Approximate values: calculated results with some random noise added.

If approximate HSE06 is used for a pair made of a Zr substitutional on Hf and a Sn substitutional on Hf (Zr_Hf–Sn_Hf) in monoclinic hafnium dioxide (P2₁/c), the resulting pairing energy (positive means attraction) for neutral defects is about 0.1 eV.
According to approximate HSE06, the pairing energy (positive means attraction) for neutral defects for a vacancy of Ge next to a vacancy of Si in zinc-blende SiGe (F-43m, an ordered alloy) (remark: v_Ge–v_Si(0) can rearrange into a lower defect; v_Ge–v_Si can rearrange into a lower defect; v_Ge(0) can rearrange into a lower defect) equals about 2.1 eV.
For the pairing energy (positive means attraction) for neutral defects for a pair made of a Sn substitutional on Ge and a Sn substitutional on Ge (Sn_Ge–Sn_Ge) in zinc-blende SiGe (an ordered alloy) (remark: Sn_Ge–Sn_Ge(0) can rearrange into a lower defect; Sn_Ge(0) can rearrange into a lower defect), the approximate HSE06 value is -0.45 eV.
At the approximate HSE06 level, the pairing energy (positive means attraction) for neutral defects for a pair made of interstitial Li and an Al substitutional on Hf (Liᵢ–Al_Hf) in monoclinic hafnium dioxide is 5.36 eV.
Approximate HSE06 predicts the pairing energy (positive means attraction) for neutral defects for a pair made of a S substitutional on N and a S substitutional on N (S_N–S_N) in gallium(III) nitride (GaN) to be about -0.34 eV.
Question: For a pair made of a Mg substitutional on Ti and a Mg substitutional on Ti (Mg_Ti–Mg_Ti) in tetragonal strontium titanium oxide (remark: sensitive to the host's soft mode; the perfect host can distort, which the reference lacks; the host may rearrange around Mg_Ti–Mg_Ti(0); the host may rearrange around Mg_Ti(0)), what is the pairing energy (positive means attraction) for neutral defects in approximate HSE06? Answer: about -0.23 eV.
Evaluating the pairing energy (positive means attraction) for neutral defects for a pair made of a Sn substitutional on Ga and a Ge substitutional on Ga (Sn_Ga–Ge_Ga) in gallium(III) nitride (GaN) with approximate HSE06 gives -0.50 eV.
We consider a pair made of an Al vacancy and a Si substitutional on Al (V_Al–Si_Al) in θ-aluminium oxide (C2/m) (remark: the host may rearrange around Si_Al–v_Al(0)), for which the approximate HSE06 pairing energy (positive means attraction) for neutral defects is about 5.65 eV.
Within the approximate HSE06 approximation, the pairing energy (positive means attraction) for neutral defects for a pair made of a Mg substitutional on Ga and a Ge substitutional on Ga (Mg_Ga–Ge_Ga) in beta-gallia (C2/m) takes the value about 3.91 eV.
The approximate HSE06 result for the pairing energy (positive means attraction) for neutral defects of Si on Ge's site next to interstitial H in α-quartz GeO2 (P3121) is 0.0 eV.
Approximate HSE06 | a pair made of an Y substitutional on Hf and a Sr substitutional on Hf (Y_Hf–Sr_Hf) in HZO (HfZrO₄) (Pc, an ordered alloy) | pairing energy (positive means attraction) for neutral defects | about 0.56 eV
For a pair made of interstitial H and a N substitutional on O (Hᵢ–N_O) in theta-aluminium oxide, the pairing energy (positive means attraction) for neutral defects expected from approximate HSE06 is about 5.23 eV.
In the case of C on O's site next to In on Hf's site in monoclinic HfO2 (P21/c), the pairing energy (positive means attraction) for neutral defects from approximate HSE06 is 3.5 eV.
We consider a pair made of a Ca substitutional on Ga and a C substitutional on N (Ca_Ga–C_N) in gallium(III) nitride (GaN), for which the approximate HSE06 pairing energy (positive means attraction) for neutral defects is about 0.7 eV.
This section concerns Zn on Al's site next to Zn on Al's site in α-Al2O3 (R-3c), whose pairing energy (positive means attraction) for neutral defects in approximate HSE06 is about 0.28 eV.
